Estimates, from a fitted model

Columns: ML-estimated lattice constant a [Angstrom]; ML-estimated volume per atom [Å³/atom]; ML-estimated melting temperature [kelvins]; ML-estimated Debye temperature [K]
Sm2CdGe2 (P4/mbm), 7.53 23.1 1700 290
FeSmSi (P4/nmm), 4.058 18.74 1700 328
Ta0.88Sc0.12Ga3 (I4/mmm), 4.985 16.26 1400 352
Rb0.2Cs0.8CeS2 (R-3m), 4.652 31.9 1800 212
AsKO4Sr (R-3), 5.660 15.48 1600 355
Ni5CdSb (P4/mmm), 3.898 13.52 1300 295
Co3Mo3C0.81N0.19 (Fd-3m), 11.44 11.86 1800 490
La3Ba3YO9 (P6_3cm), 7.67 18.32 2200 338
Ta2Ge (I4/mcm), 6.47 16.65 2500 348
Ba3ScTb3O9 (P6_3cm), 7.22 16.28 2200 374
Ho2Zn2SiO7 (P-42_1m), 7.82 11.96 1800 445
CoZn3 (Pm-3m), 3.710 13.23 1100 374
Nb4SiIr (P4/mcc), 6.36 16.44 2400 386
Rb5NCl2 (Fm-3m), 7.36 36.1 740 138
La3MnInS7 (P6_3), 10.35 23.5 1600 263
Nb0.07Pt0.93 (Fm-3m), 6.299 15.26 1800 234